Machine-learning estimates, not calculations

Crystal; Symmetry; System; Theory; Remark; Result
HfZrO4; Pc; B_Hf-Cu_i complex, an ordered alloy; ML-HSE06; shallow levels aren't counted; +1/0 thermodynamic level (from VBM) 2.78 eV
wurtzite GaN; P63mc; Cd on Ga's site next to interstitial Fe; estimated HSE06; -; association energy for Cd_Ga(0) + Fe_i(+2) → Cd_Ga–Fe_i(+2) 1.43 eV
ferroelectric orthorhombic HfO2; -; first-neighbour pair formed by Nb substituting for Hf and an interstitial Fe atom; ML-predicted HSE06; -; binding energy (positive if they attract) (Fermi level at the conduction band's bottom) 0.05 eV
Si-I; -; H_Si-Te_Si complex; estimated HSE06; -; binding energy for E_F pinned at mid-gap 1.41 eV
α-Al2O3; R-3c; Be_Al-Na_i complex; ML-predicted HSE06; shallow levels aren't counted; ε(+1/0) above the valence band maximum 0.77 eV
4H-SiC; -; Al on C's site next to Al on Si's site; surrogate HSE06; shallow levels aren't counted; distance of the -1/-2 level below the conduction band 0.71 eV
α-quartz SiO2; P3221; complex of Y on the Si site and a Fe atom at an interstitial site; surrogate HSE06; -; binding energy at E_F = the conduction band's bottom 0.45 eV
wurtzite AlN; P63mc; W at an Al site paired with a N atom at an interstitial site; ML-estimated HSE06; shallow levels aren't counted; energy of the +1/0 transition above the valence band top 2.64 eV
monoclinic ZrO2; -; single C atom replacing O and the Lu-on-Zr substitution side by side; ML-HSE06; -; binding energy (positive if they attract) (C_O(+3) + Lu_Zr(-1) → C_O–Lu_Zr(+2)) 0.84 eV
germanium; -; Au replacing a Ge atom paired with an O interstitial; ML-predicted HSE06; shallow levels aren't counted; transition level above valence band (0/-1) 0.23 eV